| formula | space group | functional | Fermi-surface rms average of vF [×10⁵ m/s] |
|---|---|---|---|
| Ti2AuSn | C2/m | ML-DFT (r2SCAN) | 3.8 |
| VZnIr3Rh7 | Fmm2 | ML-DFT (r2SCAN) | 2.9 |
| Y12Ni6As | I4/mcm | ML-DFT (r2SCAN) | 1.7 |
| CaNbTaSi2 | I-4m2 | ML-DFT (r2SCAN) | 4.0 |
| Ni7ZnSb2As2 | I4/mmm | ML-DFT (r2SCAN) | 4.7 |
| TiPt12Sn3 | P4/mmm | ML-DFT (r2SCAN) | 2.9 |
| LuNbPb | P4/nmm | ML-DFT (r2SCAN) | 4.4 |
| Sr3Ca3Tc3C4O13 | P-4m2 | ML-DFT (r2SCAN) | 1.8 |